a rhombohedral KHoS2(0001)/orthorhombic SrBi2Ta2O9(100) stack was studied in ML-r2SCAN+rVV10, where its shortest distance across the interface equals 2.7 Å.

Within ML-r²SCAN, Mg5Ti4In in P4/mmm is found to have a universal elastic anisotropy index of 1.9.

Within ML-r²SCAN, monoclinic PdCuMn4 in P2_1/c, monoclinic is found to have an imaginary part of the interband dielectric function at 3 eV of 15.

Within ML-r²SCAN, orthorhombic Ti4Fe3S3N7 in C222, orthorhombic is found to have an ε′(633 nm) of 11.

Within ML-r²SCAN, Ga2Te3 in P61 is found to have a vibrational free energy at 298 K of -52 meV/atom.

Ga2SiS in I-42d (at 300 K) was studied in ML-r²SCAN, where its percent 4-phonon contribution to τ⁻¹ of heat-carrying phonons equals 9.

rhombohedral Ca2Ti4Zn5Au2N6 in R-3m, rhombohedral was studied in ML-r²SCAN, where its average imaginary part of the interband relative permittivity (800–2500 nm) equals 31.

Within ML-r2SCAN+U, triclinic Co3In3Ca2O16 in P1, triclinic is found to have a bulk modulus (K) of 88 GPa.

Within ML-r²SCAN, Sr2SmCu2GaO7 in Ima2 (remark: 4f moments left out) is found to have a magnon bandwidth of 487 meV.

Within ML-r²SCAN, monoclinic Pr2CuNiSn in P2_1/m, monoclinic is found to have an imaginary part of the interband dielectric function at 1.5 eV of 21.

Within ML-r²SCAN, orthorhombic CuCoPtS4 in Imma, orthorhombic (at 300 K) is found to have a thermal diffusivity due to phonons of 10 mm²/s.

tetragonal Ti4Zn3Ga12Ag9Au4 in P4/mmm, tetragonal was studied in ML-r²SCAN, where its lowest-energy plasmon equals 13 eV.